Surrogate-model predictions

4H-carborundum, (S$_{C}$ + Ag$_{C}$) complex
functional: ML-estimated HSE
binding energy (positive if they attract) (Ag_C(-1) + S_C(+2) → Ag_C–S_C(+1)): 1.22 eV